According to ML-r²SCAN, the (31-1) surface of HfGe2N4 in C2/m has an E$_{vac}$ − E$_{VBM}$ of 5.50 eV.
At the ML-r2SCAN+rVV10 level, a (1 0 0)-oriented surface of RbLiPuS$_3$ in I4$_1$md shows an E$_{vac}$ − E$_{VBM}$ of 4.83 eV.